crystal & space group & system & theory & remark & result \\
\hline
Ag$_{2}$InBS$_{4}$ & I-4, No. 82 & paired B-on-In and In-on-B antisites, charge: 0 & ML-DFT (r2SCAN) & - & E$_{f}$ (close antisite pair) 0.85 eV \\
CuAu (101) coating on monoclinic tungsten trioxide-type WO$_{3}$ (−101) & - & - & ML-r²SCAN+rVV10 with HSE06 band edges & - & Schottky barrier Φ$_{n}$ 0.06 eV \\
BiCrP$_{2}$Se$_{6}$ & C2, No. 5 & at 300 K & ML-r²SCAN+rVV10 & - & isotopically pure κ$_{ph}$ 1.57 W/m·K \\
In0.8125Al0.1875As0.1875P0.8125/In0.8125Ga0.1875As0.3125P0.6875 on InP(110) & - & - & ML-HSE06 + SOC & this method failed a lab check & conduction band offset ΔE$_{c}$ (positive if lower in In$_{0.8125}$Al$_{0.1875}$As$_{0.1875}$P$_{0.8125}$) -0.25 eV \\
magnesium copper germanide (Mg$_{2}$Cu$_{3}$Ge) & R-3m, No. 166 & - & ML-DFT-PBEsol & - & intrinsic resistivity at 300 K 7.1 micro-ohm cm \\
GaSb/In0.6875Al0.3125As0.5P0.5 on InP(110) & - & - & ML-HSE06 + SOC & this method failed a lab check & conduction band offset ΔE$_{c}$ (positive if lower in GaSb) -0.25 eV \\
titanium molybdenum tungsten oxide (Ti$_{3}$Mo$_{2}$W$_{4}$O$_{24}$) & P2$_{1}$3, No. 198 & V$_{O}$ defect, in the growth that favours it most & ML-r²SCAN with HSE06 band edges & further charges may be stable & formation energy with the Fermi level at midgap -0.57 eV \\
Na2SrPbO4 & P2/m & - & ML-DFT (r2SCAN) & - & m$_{h}$ 3.02 mₑ \\